| Formula | Theory | ρ_mass [g/cm3] |
|---|---|---|
| non-crystalline Si0.55Sc0.33Mg0.12O1.72 | an ML model of a learned potential | 2.78 |
| non-crystalline Te0.59S0.29Al0.08Ge0.04 | an ML model of a learned potential | 4.75 |
| non-crystalline silicon magnesium oxynitride (Mg/(Si+Mg) = 0.4, N/(N+O) = 0.15) | an ML model of a learned potential | 2.64 |
| non-crystalline Se0.66As0.2Te0.14 | an ML model of a learned potential | 4.47 |
| non-crystalline S0.62Ge0.21Se0.08Si0.06Sb0.03 | an ML model of a learned potential | 2.50 |
| amorphous Mg58Si17Ta14Al11 oxide | an ML model of a learned potential | 3.95 |
| amorphous Al45La27Si20Ti8 oxide | an ML model of a learned potential | 3.92 |
| non-crystalline Al0.54Si0.4Y0.06O1.7 | an ML model of a learned potential | 2.73 |
| non-crystalline silicon scandium oxynitride (Sc/(Si+Sc) = 0.12, N/(N+O) = 0.11) | an ML model of a learned potential | 2.44 |
| non-crystalline silicon tantalum magnesium aluminum oxynitride (Ta/(Si+Ta+Mg+Al) = 0.13, Mg/(Si+Ta+Mg+Al) = 0.12, Al/(Si+Ta+Mg+Al) = 0.1, N/(N+O) = 0.35) | an ML model of a learned potential | 3.56 |
| non-crystalline silicon lanthanum oxynitride (La/(Si+La) = 0.23, N/(N+O) = 0.28) | an ML model of a learned potential | 3.59 |
| non-crystalline silicon yttrium oxynitride (Y/(Si+Y) = 0.08, N/(N+O) = 0.14) | an ML model of a learned potential | 2.57 |
| non-crystalline gallium aluminum yttrium oxynitride (Al/(Ga+Al+Y) = 0.35, Y/(Ga+Al+Y) = 0.25, N/(N+O) = 0.23) | an ML model of a learned potential | 4.17 |
| non-crystalline Te0.45S0.39Ge0.08Sb0.08 | an ML model of a learned potential | 4.49 |
| non-crystalline Te0.37Ge0.34Si0.18Ga0.11 | an ML model of a learned potential | 4.83 |
| non-crystalline Te0.42Sb0.26Si0.19Se0.13 | an ML model of a learned potential | 4.82 |